formula  symmetry  method  hole density of states mass [m_e]
Li₂YMoCl₈  #2  ML-r2SCAN+rVV10  6.6
C₄H₈CaO₁₀P₂  #13  ML-r2SCAN+rVV10  11.0
K₄Ce₄Pu₂Te₉S₃  #121  ML-r2SCAN+rVV10  16.1
BiGaF₆  #148  ML-r²SCAN  4.5
Zr2ON2  I4/mmm  ML-r²SCAN  2.55
(NbH₄)₂MgF₄  #14  ML-r2SCAN+rVV10  5.9
NaTlZrBr₆  #5  ML-r2SCAN+rVV10  1.44
CaMg₃Sn₄O₁₂  #204  ML-r²SCAN  8.6
BaSb2S4  P21/c  ML-r2SCAN+rVV10  2.44
LiLaSe2  Cc  ML-r²SCAN  1.98
Nb3AsV6O24  R3  ML-r²SCAN  7.7
SrWO₃(SeO₃)  #146  ML-r2SCAN+rVV10  10.0
BaCu(BO₃)F  #8  ML-r²SCAN  6.6
Cs₂NiSe₂  #33  ML-r2SCAN+rVV10  4.6
Cs₂RbBP₂  #12  ML-r2SCAN+rVV10  2.88
Tl₃AcBi₂S₆  #12  ML-r2SCAN+rVV10  0.56
KPbF5  C2/c  ML-r²SCAN  14.4
KAg(SN)₂  #15  ML-r²SCAN  2.82
Y2MnZnAs2O2  P-4m2  ML-r²SCAN  2.65
Ca3Ni3PdO8  R-3m  ML-r2SCAN+U  4.0
NaGaOS  #36  ML-r2SCAN+rVV10  2.48
Li₂Mg₃I₈  #12  ML-r2SCAN+rVV10  3.09
Gd2Pd2O7  Fd-3m  ML-r2SCAN+U  4.7
ZnGeAs₂O₆  #2  ML-r²SCAN  5.3